Rough figures, taken from calculations and perturbed at random

monoclinic HfO2, copper–silicon defect pair (Cu_i–Si_Hf); approximate HSE06; (+1/0) level's depth below the conduction band minimum 1.58 eV